We used a machine-learned model to estimate what the named method would give for every value below; these are not calculations or measurements. Some random noise has been added.

The entry for Te at a site normally held by Si where amorphous La0.9Ga0.1O1.5 meets SiGe(001) (remark: an idealized interface; a learned potential made the glass) records the ML-estimated r2SCAN interface segregation energy (lowest-energy interface site minus semiconductor bulk site) as about -1.28 eV.
Property: interfacial segregation energy (energy at the preferred interface site, taking the semiconductor interior as zero); system: one Zn atom in an interstitial position in the interfacial region of Ni3Sb/Si(001) (remark: an idealized interface); ML-estimated r2SCAN value: -2.5 eV.
We consider one B atom in place of a host Si atom at the junction of La5Si3 (relaxed from COD 1531377) and Si(001) (remark: an idealized interface), for which the ML-estimated r2SCAN segregation energy per dopant atom is about -0.9 eV.
In the ML-estimated r2SCAN description of the Ru_i defect placed at the Nb3Ge (A15)-on-Ge(110) interface (remark: an idealized interface), the dopant segregation energy is -3.97 eV.
According to ML-estimated r2SCAN, the segregation energy per atom (most stable interface position minus a position inside the semiconductor) for Si substituting for Ge at the junction of C49-TiSi2 (C49) and Ge(110) (remark: an idealized interface) equals about 0.1 eV.
ML-estimated r2SCAN | one H atom in an interstitial position at the junction of amorphous Ta0.7Ga0.3O2.2 and Si(001) (remark: an idealized interface; a learned potential made the glass) | best-site segregation energy | -1.82 eV
If ML-estimated r2SCAN is used for a single Cr interstitial at an interface site in the Ga/Si(111) stack (remark: an idealized interface), the resulting segregation energy (energy change on moving the dopant from inside the semiconductor to its most stable interface site) is -1.69 eV.
For a system consisting of an extra Cr atom between lattice sites at the interface between amorphous Hf0.7Ga0.3O1.85 and SiGe3(001) (remark: an idealized interface; a learned potential made the glass), the ML-estimated r2SCAN dopant segregation energy is -0.7 eV.
The ML-estimated r2SCAN data give the best-site segregation energy for interstitial Ni at the interface of Si(001) with an overlayer of TaS2 (remark: an idealized interface) as about -1.13 eV.
Entry for the C-on-Ge substitution at the junction of Y5Si3 (Mn5Si3 type) and Ge(001) (remark: an idealized interface): ML-estimated r2SCAN segregation energy (negative when the best interface site is more stable than a site inside the semiconductor) = -0.7 eV.
Turning to Mo at an interstitial site at the SiGe(001) face beneath a layer of Pt3Si (remark: an idealized interface), the ML-estimated r2SCAN interface segregation energy (lowest-energy interface site minus semiconductor bulk site) amounts to -2.3 eV.
[ML-estimated r2SCAN] The segregation energy per dopant atom for the CoSi/Si(111) heterointerface hosting a substitutional Ga atom (remark: an idealized interface) is about -1.3 eV.
ML-estimated r2SCAN | Sb on Ge(001) with Sn substituting for Ge at the interface (remark: an idealized interface) | segregation energy (dopant energy at the best interface site minus that inside the semiconductor) | -0.4 eV
Using ML-estimated r2SCAN, we find that the interfacial segregation energy (energy at the preferred interface site, taking the semiconductor interior as zero) for the Sc_i defect sitting between the YGa6 film and the SiGe(110) surface (remark: an idealized interface) is -1.9 eV.
The ML-estimated r2SCAN functional places the interface segregation energy (referenced to the dopant inside the semiconductor, negative if the best interface site attracts it) for Al substituting for Si at the boundary between Si(111) and a film of BaGe (remark: an idealized interface) at -1.15 eV.
Within the ML-estimated r2SCAN approximation, the interface segregation energy (lowest-energy interface site minus semiconductor bulk site) for an interstitial vanadium atom at the buried interface of Ir-covered Si(001) (remark: an idealized interface) takes the value about -2.0 eV.
If you need the segregation energy for interstitial Ni at the interface of NbB2 on Si(110) (remark: an idealized interface), ML-estimated r2SCAN gives -1.58 eV.
Q: What is the ML-estimated r2SCAN bulk-to-interface segregation energy for the Mg-on-Si substitution at the junction of Yb3Ge5 and Si(111) (remark: an idealized interface)? A: -1.67 eV.
